Approximate values from a learned model for real and hypothetical materials.

When AgRb3Te2O8 in P-3m1 is calculated with ML-r²SCAN, the estimated band gap E_g is 1.96 eV. We ran ML-r²SCAN+rVV10 on Ti-Si-O glass (cation ratio Ti:Si = 79:21) (remark: a learned potential made the glass) and found that its formation energy relative to the pure elements is -3.21 eV/atom. We ran ML-r²SCAN on AlCoO3 in R32 and found that its bulk elastic modulus is 273 GPa. We ran ML-r²SCAN+rVV10 on Os (0001) on top of NaTaO3 (010) (remark: this method failed a lab check) and found that its interface separation energy is 0.70 J/m². When single-layer ZrNCl supported on Cu (100) is calculated with ML-r²SCAN+rVV10, the ideal work of separation (unrelaxed) is 0.44 J/m². We ran ML-r²SCAN with HSE06 band edges on a CoSi contact to 6H-SiC (000-1) (remark: this method failed a lab check) and found that its φ_Bn is 1.07 eV. We ran ML-r²SCAN on the Au host with Os solute at T = 550 K and found that its free energy of grain boundary segregation is -0.10 eV. We ran ML-RPBE on the (001) Ru2Y2Si surface in C2/c and found that its ΔE_H (RPBE) is -0.69 eV. When the P-3m1 Sm2O2Se (01-11)/C2/m MgMoO4 (010) interface is calculated with ML-r²SCAN+rVV10 (remark: this method failed a lab check), the work of separation per unit area is 0.73 J/m². We ran ML-r²SCAN+rVV10 on TaOF3 in P-421m and found that its ΔH_f is -3.43 eV/atom. When a two-layer CrSeS4 slab is calculated with ML-r²SCAN+rVV10 (remark: this method failed a lab check), the separation energy per unit area is 0.312 J/m². When amorphous Ge15Te42Se43 is calculated with ML-r²SCAN with HSE06's shift (remark: a learned potential made the glass; this method failed a lab check), the estimated Tauc-plot optical bandgap is 0.94 eV.